At the ML-r2SCAN+rVV10 level, Y2SnSe4 (Fd-3m) shows an atomization energy per atom of 4.86 eV per atom.

According to ML-r2SCAN+rVV10, Ge4As3 (R-3m) has an atomization energy per atom of 3.50 eV per atom.